Estimates, from a fitted model

Columns: ML-estimated bulk modulus B [GPa]; ML-estimated enthalpy of formation [eV per atom]
Ca4Sr6SiN8 is 71 -1.0
YbZn2Bi2 is 46.0 -0.41
Rh0.6Ir0.4 is 302 -0.01
Ti2BO is 217 -1.9
FePRu [P-62m, No. 189] is 219 -0.49
B0.85C0.15N0.67 is 306 -1.1
Al2Se is 56 -0.50
Tl1.75Mg0.25Mn2O7 is 190 -1.6
Ca2NiIrO6 is 150 -2.0
InHfMoC [P63/mmc, No. 194] is 168 -0.50
Fe4SrRb2Sb14 is 48.5 -0.24
FeYbGe3 [I4mm, No. 107] is 89 -0.43
TaSbS2O8 [P42/mnm, No. 136] is 32.9 -1.8
Bi0.9Ge0.1 is 35.9 0.01
Nb5Na3H24O26 is 35.0 -1.7
Cd9Zn4Se13 is 56 -0.76